These calculated values have been blurred a little, so none is exact.

The entry for In0.375Al0.625P/Ge on MgS(110) (remark: this method failed a lab check: barrier for electrons) records the approximate HSE06 + spin-orbit coupling ΔEc (second layer relative to the first layer) as about -0.2 eV.
The entry for a Ca–N defect pair (Ca(Ga)–N(O)) in beta-Ga₂O₃ (C2/m, no. 12) (remark: Ca_Ga–N_O(+1) has rearranged away from the named sites; the host may rearrange around Ca_Ga–N_O(+1)) records the approximate PBE0 metastable charge-state transition level (+/0) referenced to the VBM as 2.8 eV.
According to approximate HSE, the binding energy Eb (> 0 is attractive) for neutral pair from neutral constituents for an O–vacancy defect pair (O(N)–V(B)) in cubic BN equals 6.0 eV.
Q: What is the approximate HSE06 + spin-orbit coupling ΦBn shift for carbon replacing silicon at site 3 (surrounded by 2 Ti and 3 Si) in atomic plane 1 of sample 4 of an amorphous Ti₀.₅₀Si₀.₅₀ contact on silicon? A: 0.00 eV.
Approximate HSE06 + spin-orbit coupling ΔEv (first layer relative to the second layer) for Al0.75Ga0.25Sb/GaAs0.25Sb0.75 on InAs0.625P0.375(001): -0.2 eV.
With approximate r²SCAN (VASP, unrelaxed), the segregation energy relative to the bulk for P for Si in plane 3 (site 1, with 1 Ge and 3 Si as neighbours) at a contact of amorphous Ti0.50(Si,Ge)0.50 on Si0.5Ge0.5, wide sample 10 is -0.61 eV.
System: a vacancy–H defect pair (V(Sb)–Hᵢ) in zinc-blende GaSb (remark: v_Sb–H_i can rearrange into a lower defect); functional: approximate HSE; charge-state transition level (2+/0) referenced to the VBM: 0.0 eV.
Q: What is the approximate r²SCAN (Ansatz, on a learned potential's structure, mesh ang: 32) segregation energy per defect for a 2-fold supercell of the Σ5(310) grain boundary in molybdenum with oxygen replacing the host atom at the large-volume site? A: about -1.4 eV.
As for a N–N defect pair (N(O)–N(O)) in m-HfO₂, the charge-state transition level (3+/2+) referenced to the VBM with approximate r²SCAN comes out at about 0.83 eV.
Modelling the cubic C(110)/tetragonal CdZnTe₂(100) [zincblende (110)] heterojunction with approximate r²SCAN+rVV10 with HSE06 band edges, one finds that the ΔEv (film relative to the substrate) is about -0.5 eV.
Evaluating the binding energy Eb (> 0 is attractive) for (Sn(In)-V(In))′′ formed from Sn(In)• + V(In)′′ + e⁻ for a Sn–vacancy defect pair (Sn(In)–V(In)) in CuAu-type In₀.₅Ga₀.₅As (chemically ordered alloy) (remark: Sn_In–v_In can rearrange into a lower defect; v_In can rearrange into a lower defect) with approximate HSE gives 0.59 eV.
For tin sitting on gallium or indium sites where the In₀.₅Ga₀.₅P layer meets the underlying GaAs(001) (1.56×10¹⁴ atoms/cm²), the approximate r²SCAN E_seg (relative to bulk GaAs) is about 0.0 eV.
The entry for the Si₀.₇₅Ge₀.₂₅/Si(001) heterojunction with Cl incorporated interstitially at the interface (0.84×10¹⁴ atoms/cm²) (remark: the alloy is an ordered stand-in) records the approximate r²SCAN E_seg (relative to bulk Si₀.₇₅Ge₀.₂₅) as 0.08 eV.
The short answer is that the approximate r²SCAN+rVV10 with HSE06 band edges Schottky barrier height for holes for a cubic CoAl(110) contact to cubic BAs(110) (remark: this method failed a lab check: a barrier's change between two metals on one substrate) is about 0.40 eV.
Our approximate r²SCAN+rVV10 with HSE06 band edges estimate of the ΔEc (film relative to the substrate) for the orthorhombic Ta₃N₅(001)/rhombohedral GeSb₂Te₄(0001) heterojunction is 1.82 eV.
Approximate HSE06 + spin-orbit coupling predicts the ΔEv (first layer relative to the second layer) for AlP0.4375Sb0.5625/In0.875Ga0.125P on InP(001) to be about 0.39 eV.
Density functional theory with approximate HSE puts the binding energy Eb (> 0 is attractive) for neutral pair from neutral constituents for P on N's site next to S on N's site in wurtzite GaN (P63mc) at -0.5 eV.
If you need the segregation energy relative to the bulk for the Ga-for-Si substitution at plane 5, site 3 (4-fold coordinated by Si) in wide sample 3 of the a-Ti₀.₅₀Si₀.₅₀-on-Si contact, approximate HSE06 (Ansatz, unrelaxed) gives about -0.6 eV.
